# Values estimated by a neural network for real and hypothetical materials

With ML-r2SCAN meta-GGA, we obtain for a-SiO₂-Sc₂O₃-SrO (15.9 mol% SrO and 13.6 mol% Sc₂O₃, balance SiO₂) (remark: a learned potential made the glass) a ΔE_f of -3.17 eV per atom. Calculations on amorphous Ti52Si48 oxynitride with 9% N with ML-r2SCAN meta-GGA (remark: a learned potential made the glass) yield a ΔE_f of -2.76 eV per atom. With ML-r²SCAN+D3, we obtain for amorphous Sb54Te46 (remark: a learned potential made the glass) a ΔE_f of 0.02 eV per atom. Calculations on a-Ti₀.₅₂Si₀.₃₁Ta₀.₁₇OxNy (N/(N+O) = 0.25) with ML-r2SCAN meta-GGA (remark: a learned potential made the glass) yield a ΔE_f of -2.40 eV per atom. Calculations on amorphous As13Se74Te13 with ML-r²SCAN+D3 (remark: a learned potential made the glass) yield a ΔE_f of 0.07 eV per atom. Calculations on amorphous Ge37Si24Se22Te17 with ML-r²SCAN+D3 (remark: a learned potential made the glass) yield a ΔE_f of -0.01 eV per atom. Calculations on a-Se₆₆S₁₈Sb₁₁Ge₅ with ML-r²SCAN+D3 (remark: a learned potential made the glass) yield a ΔE_f of -0.01 eV per atom. Calculations on a-Se₅₈As₃₁Ge₇Te₄ with ML-r²SCAN+D3 (remark: a learned potential made the glass) yield a ΔE_f of -0.05 eV per atom. With ML-r²SCAN+D3, we obtain for a-Ge₄₂Se₂₈Sb₂₄Te₆ (remark: a learned potential made the glass) a ΔE_f of -0.02 eV per atom. Calculations on amorphous Si63Al19Ti11Mg7 oxide with ML-r2SCAN meta-GGA (remark: a learned potential made the glass) yield a ΔE_f of -2.97 eV per atom. With ML-r²SCAN+D3, we obtain for a-Te₃₅As₂₁Si₂₀S₁₃Sb₁₁ (remark: a learned potential made the glass) a ΔE_f of -0.06 eV per atom. Calculations on amorphous Ga15Te85 with ML-r²SCAN+D3 (remark: a learned potential made the glass) yield a ΔE_f of -0.02 eV per atom. With ML-r2SCAN meta-GGA, we obtain for a-SrO-SiO₂-La₂O₃ (21.7 mol% SiO₂ and 8.7 mol% La₂O₃, balance SrO) (remark: a learned potential made the glass) a ΔE_f of -3.16 eV per atom. With ML-r2SCAN meta-GGA, we obtain for a-Si₀.₆₆Al₀.₂₈Sr₀.₀₆OxNy (N/(N+O) = 0.26) (remark: a learned potential made the glass) a ΔE_f of -2.44 eV per atom. With ML-r2SCAN meta-GGA, we obtain for amorphous Al₂O₃-doped SiO₂ (2 mol% Al₂O₃) (remark: a learned potential made the glass) a ΔE_f of -2.92 eV per atom. Calculations on amorphous As86Sc14 oxynitride with 30% N with ML-r2SCAN meta-GGA (remark: a learned potential made the glass) yield a ΔE_f of -1.55 eV per atom. Calculations on a-S₆₁Ga₂₀As₁₉ with ML-r²SCAN+D3 (remark: a learned potential made the glass) yield a ΔE_f of -0.35 eV per atom. Calculations on a-La₂O₃-Al₂O₃-SiO₂-Sc₂O₃ (18.3 mol% Al₂O₃, 16.5 mol% SiO₂ and 6.4 mol% Sc₂O₃, balance La₂O₃) with ML-r2SCAN meta-GGA (remark: a learned potential made the glass) yield a ΔE_f of -3.47 eV per atom. Calculations on a-S₅₉Te₂₀Ge₁₅Ga₆ with ML-r²SCAN+D3 (remark: a learned potential made the glass) yield a ΔE_f of -0.20 eV per atom. Calculations on a-Si₀.₉₁La₀.₀₉OxNy (N/(N+O) = 0.16) with ML-r2SCAN meta-GGA (remark: a learned potential made the glass) yield a ΔE_f of -2.62 eV per atom. With ML-r2SCAN meta-GGA, we obtain for a-Si₀.₈₉Y₀.₁₁OxNy (N/(N+O) = 0.4) (remark: a learned potential made the glass) a ΔE_f of -2.16 eV per atom. Calculations on a-Se₄₉S₂₃As₁₇Ga₁₁ with ML-r²SCAN+D3 (remark: a learned potential made the glass) yield a ΔE_f of -0.14 eV per atom. Calculations on a-Te₆₇S₁₈As₁₅ with ML-r²SCAN+D3 (remark: a learned potential made the glass) yield a ΔE_f of 0.08 eV per atom. With ML-r2SCAN meta-GGA, we obtain for a-Al₂O₃-Y₂O₃-SiO₂ (34.7 mol% Al₂O₃ and 26.6 mol% Y₂O₃, balance SiO₂) (remark: a learned potential made the glass) a ΔE_f of -3.32 eV per atom.